# A fitted model's guesses for possibly hypothetical materials (not simulated directly)

Within ML-r²SCAN, Al4Nb3Mn (space group P4/mmm, tetragonal) is found to have an ω_p of 3.72 eV.
ScZrFe4 (space group F-43m, cubic) was studied in ML-r²SCAN, where its ω_p equals 3.50 eV.
Ti2AgBi (space group P4mm) was studied in ML-r²SCAN, where its ω_p equals 3.39 eV.
Within ML-r²SCAN, La2Cu3GaAl4 (space group P-4m2) is found to have an ω_p of 4.53 eV.
Within ML-r²SCAN, TiMo3C4 (space group P-3m1, trigonal) is found to have an ω_p of 3.62 eV.
Sc5Ni4Ga (space group P4/mmm, tetragonal) was studied in ML-r²SCAN, where its Drude plasma frequency calculated with r2SCAN equals 5.17 eV.
Zr2Ru5SnP2 (space group P4/mbm) was studied in ML-r²SCAN, where its ω_p equals 2.77 eV.
Within ML-r²SCAN, Pt5Cu2Sn (space group Pbam) is found to have an ω_p of 3.67 eV.
Zr2Ru3Ge5 (space group Pmmm, orthorhombic) was studied in ML-r²SCAN, where its ω_p equals 2.51 eV.
La4RhIn12 (space group Im-3m, cubic) was studied in ML-r²SCAN, where its ω_p equals 3.36 eV.
Within ML-r²SCAN, Sr2PtZn7 (space group P-4m2, tetragonal) is found to have an ω_p of 5.26 eV.
B3ZnGa3 (space group P63/m, hexagonal) was studied in ML-r²SCAN, where its ω_p equals 6.35 eV.
Within ML-r²SCAN, Ni9InSi2 (space group P4/mmm, tetragonal) is found to have an ω_p of 2.39 eV.
HfPdH (space group I4/m, tetragonal) was studied in ML-r²SCAN, where its ω_p equals 4.01 eV.
Within ML-r²SCAN, Ba9Sr3Sn4Pd2 (space group C2, monoclinic) is found to have an ω_p of 0.65 eV.
Within ML-r²SCAN, CaTiNi (space group Imma, orthorhombic) is found to have an ω_p of 2.83 eV.
YRh2Sb2 (space group I4/mmm) was studied in ML-r²SCAN, where its ω_p equals 3.82 eV.
Within ML-r²SCAN, BaCuAg (space group C2/m, monoclinic) is found to have an ω_p of 3.54 eV.
La2RuRh3Ge4 (space group P-4m2, tetragonal) was studied in ML-r²SCAN, where its ω_p equals 3.72 eV.
Y6As5P (space group C2/m) was studied in ML-r²SCAN, where its ω_p equals 1.78 eV.
Er2Ga (space group Pmma, orthorhombic) was studied in ML-r²SCAN, where its ω_p equals 2.29 eV.
Ta4Co2N (space group Fd-3m) was studied in ML-r²SCAN, where its ω_p equals 1.79 eV.
Within ML-r²SCAN, Sc5Pt2Bi (space group I4/mcm, tetragonal) is found to have an ω_p of 1.89 eV.
Within ML-r²SCAN, Pt2PdGa (space group Fmmm, orthorhombic) is found to have an ω_p of 4.16 eV.